Approximate values from a learned model for materials that may not exist (not first-principles results).

## rhombohedral ordered Ba<sub>0.75</sub>Sr<sub>0.25</sub>In<sub>2</sub>Te<sub>4</sub> (space group R3, No. 146)
ML-DD-r2SCANH with spin-orbit coupling results
predicted band-gap energy: 1.82 eV

## La2CuNiO5 (space group P2/c)
ML-r2SCAN+U results
effective mass of holes: 1.08 mₑ

## cubic Zr<sub>6</sub>Os<sub>7</sub>In<sub>16</sub> (space group Fm-3m, No. 225)
ML-r²SCAN results
predicted band-gap energy: 0.00 eV

## trigonal ScPd<sub>2</sub>In<sub>2</sub> (space group P-3m1, No. 164)
ML-r²SCAN results
formation energy from the elements: -0.75 eV per atom

## cubic TaCo<sub>4</sub>Zn (space group F-43m, No. 216)
ML-r²SCAN results
predicted band-gap energy: 0.00 eV

## Nb (110) on a Sc-terminated aluminium diboride-type ScB<sub>2</sub> (0001) substrate
ML-r2SCAN+rVV10 results
remark: this method failed a lab check
reversible work per unit area to separate the interface into two free surfaces: 3.47 J/m²

## monoclinic BaZnBr<sub>4</sub> (space group P2<sub>1</sub>/c, No. 14), (010) slab
ML-r²SCAN results
E<sub>surf</sub>: 0.15 J/m²

## orthorhombic La<sub>2</sub>V<sub>5</sub>Cr<sub>8</sub>Co<sub>3</sub>Ir<sub>4</sub> (space group Pmma, No. 51)
ML-r²SCAN results
modulus of elasticity in shear: 76 GPa

## MgSe/Al0.375Ga0.625As on GaAs(001)
ML-HSE06 + SOC results
remark: this method failed a lab check
barrier height for electrons going from the first layer to the second layer: -0.01 eV

## rhombohedral Ba<sub>2</sub>(BO<sub>3</sub>)Br (space group R3, No. 146), calculated at 300 K
ML-r²SCAN results
k<sub>L</sub> (no isotope scattering): 0.98 W/m-K

## orthorhombic Li<sub>9</sub>Ge<sub>4</sub>Pt<sub>6</sub> (space group C222<sub>1</sub>, No. 20), single Pt ↔ Li site swap, charge: 0
ML-r²SCAN results
formation energy of a pair of neighbouring anti-site defects: 1.47 eV

## MoFe2P12 (space group Pbcn), As on P's site, in the growth that favours it most
ML-r2SCAN with HSE06 band edges results
remark: further charges may be stable
formation energy ΔE<sub>f</sub> with the Fermi level at the center of the bandgap: 0.24 eV

## monoclinic NiGa<sub>2</sub>Cl<sub>8</sub> (space group C2/c, No. 15)
ML-r2SCAN+rVV10 results
electron effective mass: 31 mₑ

## monoclinic Ba<sub>3</sub>Sn<sub>4</sub>Bi (space group P2<sub>1</sub>, No. 4)
ML-r²SCAN results
predicted band-gap energy: 0.00 eV

## (In<sub>2</sub>O<sub>3</sub>)<sub>0.387</sub>(SnO<sub>2</sub>)<sub>0.409</sub>(Ga<sub>2</sub>O<sub>3</sub>)<sub>0.073</sub>(WO<sub>3</sub>)<sub>0.131</sub> glass
ML-r2SCAN with HSE06's shift results
remark: a learned potential made the glass; this method failed a lab check
predicted band gap energy by the Tauc method: 2.82 eV

## Cs3Rb3As2S2O6 (space group P-3)
ML-r²SCAN results
low-frequency dielectric constant: 7.0

## rhombohedral CsSn<sub>2</sub>(SbO<sub>4</sub>)<sub>3</sub> (space group R-3, No. 148), temperature: 300
ML-r²SCAN results
κ<sub>L</sub> (avg., isotopically pure, 300 K, r2SCAN-BTE): 5.9 W/m-K

## Rh(001) on Li2O(110) (antifluorite structure)
ML-r2SCAN+rVV10 with HSE06 band edges results
n-SBH: 3.74 eV

## triclinic P<sub>2</sub>Te<sub>3</sub> (space group P-1, No. 2), P<sub>Te</sub> center
ML-r2SCAN+rVV10 with HSE06 band edges results
remark: further charges may be stable
E(+1/0) - E<sub>VBM</sub>: 0.30 eV

## P63/mmc PtSb(10-11) on P63/mmc Zn(0001)
ML-r2SCAN+rVV10 results
remark: this method failed a lab check
work per unit area to separate the interface into two free surfaces: 1.82 J/m²

## tetragonal ordered Ga<sub>2</sub>SnTe<sub>0.5</sub>S<sub>0.5</sub> (space group P4/mmm, No. 123)
ML-HSE06 with spin-orbit coupling results
predicted band-gap energy: 0.00 eV

## As<sub>22</sub>Sb<sub>8</sub>Te<sub>58</sub>S<sub>12</sub> glass
ML-HSE06 results
remark: a learned potential made the glass
predicted gap without tail states: 1.36 eV

## (La<sub>2</sub>O<sub>3</sub>)<sub>0.724</sub>(PbO)<sub>0.276</sub> glass
ML-r2SCAN+rVV10 results
remark: a learned potential made the glass
energy of formation from the elements: -3.28 eV per atom

## ScB<sub>2</sub>/ZnO (10-10) Schottky contact
ML-r²SCAN results
γ<sub>int</sub>: -1.93 J/m²